Estimates for ideal, clean interfaces

Formula & Theory & Remark & Interface separation energy [J m-2] \\
\hline
P6₃mc ZnO(101̄0)/I4₁/amd NbBO₄(100) & ML-predicted r2SCAN+rVV10 & - & 1 \\
Fm-3m Ag(100) on I4/mmm Mn2Au(001) & ML-predicted r2SCAN+rVV10 & - & 2.2 \\
P4/nmm HfSiS(001)/P4mm BaTiO₃(100) & ML-predicted r2SCAN+rVV10 & this method failed a lab check: work of separation & 0.5 \\
P-6m2 WN(10-12) on F-43m CuI(110) & ML-predicted r2SCAN+rVV10 & this method failed a lab check: work of separation & 1.9 \\